Estimated by a model fitted to DFT

Within ML-estimated r2SCAN+rVV10, Al(001)/BaO-terminated cubic perovskite-structured BaSnO3(001) (remark: this method failed a lab check: a work of adhesion's change between two substrates) is found to have an interface separation energy of 1.08 J/m². a film of Pa(101) on monoclinic HfO2(10-1) was studied in ML-estimated r2SCAN+rVV10 (remark: this method failed a lab check: work of separation), where its work of separation per unit area equals 2.45 J/m². Pt(111) on ZnWO4(010) (wolframite structure) was studied in ML-estimated r2SCAN+rVV10 (remark: this method failed a lab check: a work of adhesion's change between two substrates), where its interface separation energy equals 0.82 J/m². Within ML-estimated r2SCAN+rVV10, a film of SrPd5(10-10) on Ca3VN3(001) (remark: this method failed a lab check: work of separation) is found to have a work of separation per unit area of 2.83 J/m².